Task: estimate the ML model of a dielectric-dependent hybrid+SOC result for PbTiO3/KTa0.5Nb0.5O3 on PbZr0.25Sn0.75O3(001) (remark: this method failed a lab check).
Answer: electron barrier from the first layer into the second -0.1 eV

Task: estimate the ML model of a dielectric-dependent hybrid+SOC result for the β-Ga1.75In0.25O3/β-In0.5Al0.5GaO3 heterojunction, pseudomorphic on β-Al1.25Ga0.75O3(010) (remark: this method failed a lab check).
Answer: electron barrier from the first layer into the second 0.1 eV

Task: estimate the ML model of a dielectric-dependent hybrid+SOC result for the BiIn0.5Sc0.5O3/SrTiO3 heterojunction, pseudomorphic on Ba0.5Pb0.5SnO3(001) (remark: this method failed a lab check).
Answer: electron barrier from the first layer into the second -0.7 eV

Task: estimate the ML model of a dielectric-dependent hybrid+SOC result for the PbSnO3/AgSbO3 heterojunction, pseudomorphic on SrTiO3(001) (remark: this method failed a lab check).
Answer: electron barrier from the first layer into the second -2.2 eV

Task: estimate the ML model of a dielectric-dependent hybrid+SOC result for La0.5Bi0.5Sc0.75Al0.25O3/LaInO3 on Ba0.5Ca0.5HfO3(001) (remark: this method failed a lab check).
Answer: electron barrier from the first layer into the second 0.6 eV

Q: What does an ML model of a dielectric-dependent hybrid+SOC give for the YInO3/NaSbO3 heterojunction, pseudomorphic on GdScO3(001) (remark: this method failed a lab check)?
A: The electron barrier from the first layer into the second is -2.7 eV.

Q: What does an ML model of a dielectric-dependent hybrid+SOC give for the β-AlGa0.5In0.5O3/β-In0.5Al1.5O3 heterojunction, pseudomorphic on β-Ga2O3(010) (remark: this method failed a lab check)?
A: The electron barrier from the first layer into the second is 0.8 eV.

Task: estimate the ML model of a dielectric-dependent hybrid+SOC result for the PbZrO3/Sr0.5Ba0.5HfO3 heterojunction, pseudomorphic on KTa0.25Sb0.75O3(001) (remark: this method failed a lab check).
Answer: electron barrier from the first layer into the second 1.5 eV

Q: What does an ML model of a dielectric-dependent hybrid+SOC give for the β-AlGa0.75In0.25O3/β-Al0.75In0.5Ga0.75O3 heterojunction, pseudomorphic on β-Ga2O3(001) (remark: this method failed a lab check)?
A: The electron barrier from the first layer into the second is -0.5 eV.

Q: What does an ML model of a dielectric-dependent hybrid+SOC give for the NaNbO3/BiIn0.25Sc0.75O3 heterojunction, pseudomorphic on Ba0.5Pb0.5TiO3(001) (remark: this method failed a lab check)?
A: The electron barrier from the first layer into the second is 1.1 eV.

Q: What does an ML model of a dielectric-dependent hybrid+SOC give for β-In0.25Ga1.75O3/β-Sc2O3 on β-Ga2O3(010) (remark: this method failed a lab check)?
A: The electron barrier from the first layer into the second is 1.7 eV.

Task: estimate the ML model of a dielectric-dependent hybrid+SOC result for the β-Al1.5In0.25Ga0.25O3/β-AlGa0.5In0.5O3 heterojunction, pseudomorphic on β-Ga2O3(−201) (remark: this method failed a lab check).
Answer: electron barrier from the first layer into the second -0.7 eV

Task: estimate the ML model of a dielectric-dependent hybrid+SOC result for the Pb0.5Ca0.5SnO3/KNb0.5Ta0.5O3 heterojunction, pseudomorphic on Ba0.5Sr0.5TiO3(001) (remark: this method failed a lab check).
Answer: electron barrier from the first layer into the second -0.9 eV

Task: estimate the ML model of a dielectric-dependent hybrid+SOC result for the Y0.5La0.5InO3/SrHfO3 heterojunction, pseudomorphic on SrSnO3(001) (remark: this method failed a lab check).
Answer: electron barrier from the first layer into the second 0.9 eV

Q: What does an ML model of a dielectric-dependent hybrid+SOC give for the YSc0.5Al0.5O3/PbGeO3 heterojunction, pseudomorphic on NaNbO3(001) (remark: this method failed a lab check)?
A: The electron barrier from the first layer into the second is -4.0 eV.

Task: estimate the ML model of a dielectric-dependent hybrid+SOC result for β-Al0.75In0.5Ga0.75O3/β-Ga2O3 on β-Al0.25Ga1.75O3(−201) (remark: this method failed a lab check).
Answer: electron barrier from the first layer into the second -0.2 eV

Task: estimate the ML model of a dielectric-dependent hybrid+SOC result for the LaScO3/KSb0.5Nb0.5O3 heterojunction, pseudomorphic on SrTiO3(001) (remark: this method failed a lab check).
Answer: electron barrier from the first layer into the second -1.9 eV

Task: estimate the ML model of a dielectric-dependent hybrid+SOC result for Ba0.5Sr0.5TiO3/SrSn0.5Ti0.5O3 on SrTiO3(001) (remark: this method failed a lab check).
Answer: electron barrier from the first layer into the second 1.3 eV

Q: What does an ML model of a dielectric-dependent hybrid+SOC give for YScO3/SrSnO3 on SrTiO3(001) (remark: this method failed a lab check)?
A: The electron barrier from the first layer into the second is -2.9 eV.

Q: What does an ML model of a dielectric-dependent hybrid+SOC give for the β-Ga1.5Al0.5O3/β-In0.5Al1.5O3 heterojunction, pseudomorphic on β-In0.25Ga1.75O3(010) (remark: this method failed a lab check)?
A: The electron barrier from the first layer into the second is 0.4 eV.

Task: estimate the ML model of a dielectric-dependent hybrid+SOC result for the β-Al0.75In0.5Ga0.75O3/β-In0.5Al1.5O3 heterojunction, pseudomorphic on β-Al0.75Ga1.25O3(001) (remark: this method failed a lab check).
Answer: electron barrier from the first layer into the second 0.8 eV

Q: What does an ML model of a dielectric-dependent hybrid+SOC give for the β-Al0.5In0.25Ga1.25O3/β-Al1.25In0.25Ga0.5O3 heterojunction, pseudomorphic on β-Al1.5Ga0.5O3(001) (remark: this method failed a lab check)?
A: The electron barrier from the first layer into the second is 0.5 eV.

Q: What does an ML model of a dielectric-dependent hybrid+SOC give for PbSnO3/LaAl0.5Sc0.5O3 on Ca0.5Pb0.5Zr0.5Hf0.5O3(001) (remark: this method failed a lab check)?
A: The electron barrier from the first layer into the second is 2.6 eV.

Task: estimate the ML model of a dielectric-dependent hybrid+SOC result for the K0.5Ag0.5Ta0.5Nb0.5O3/CaZrO3 heterojunction, pseudomorphic on PrScO3(001) (remark: this method failed a lab check).
Answer: electron barrier from the first layer into the second 2.4 eV